Output of a DFT surrogate for real and hypothetical materials:

ML-r2SCAN+rVV10 with HSE06 band edges run on hexagonal TaB₂(10-11) on cubic RbI(100) (remark: this method failed a lab check) finished: electron barrier height = 1.93 eV
ML-r2SCAN+rVV10 with HSE06 band edges run on B2 YAg(100) on orthorhombic MgGeN₂(010) (remark: this method failed a lab check) finished: electron barrier height = 1.58 eV
ML-r2SCAN+rVV10 with HSE06 band edges run on fcc Au(100) on cubic SrS(100) (remark: this method failed a lab check) finished: electron barrier height = 1.43 eV
ML-r2SCAN+rVV10 with HSE06 band edges run on P41212 Ti5Si4(001) on Pnnm PtO2(100) (remark: this method failed a lab check) finished: electron barrier height = 0.85 eV
ML-r2SCAN+rVV10 with HSE06 band edges run on orthorhombic PtGe(001) on tetragonal FeGa₃(001), coincidence cell 2 (remark: this method failed a lab check) finished: electron barrier height = 0.40 eV
ML-r2SCAN+rVV10 with HSE06 band edges run on trigonal Ti₆O(0001) on hexagonal WS₂(0001) (remark: this method failed a lab check) finished: electron barrier height = 0.67 eV
ML-r2SCAN+rVV10 with HSE06 band edges run on fcc Au(111) on orthorhombic K₂Se₃(110) (remark: this method failed a lab check) finished: electron barrier height = 0.61 eV
ML-r2SCAN+rVV10 with HSE06 band edges run on hexagonal HfB₂(0001) on PuBr3-type DyCl₃(010) (remark: this method failed a lab check; 4f levels left out) finished: electron barrier height = 0.54 eV
ML-r2SCAN+rVV10 with HSE06 band edges run on orthorhombic V₂B₃(010) on cubic AlSb(100) (remark: this method failed a lab check) finished: electron barrier height = 1.03 eV
ML-r2SCAN+rVV10 with HSE06 band edges run on cubic HoTe(100) on trigonal CaMg₂Sb₂(0001) (remark: this method failed a lab check; 4f levels left out) finished: electron barrier height = 0.45 eV
ML-r2SCAN+rVV10 with HSE06 band edges run on hexagonal ScB₂(10-11) on cubic MgAl₂O₄(110) (remark: this method failed a lab check) finished: electron barrier height = 2.80 eV
ML-r2SCAN+rVV10 with HSE06 band edges run on monoclinic Ni₃Sn₄(001) on tetragonal CdAs₂(110) (remark: this method failed a lab check) finished: electron barrier height = 0.24 eV